Compound  Symmetry  Theory  Estimated band gap E_g [eV]
V4Lu3TlO16  P-4m2, no. 115  ML-r2SCAN  2.60
RhPa2S4  C2/m, no. 12  ML-r2SCAN  0.00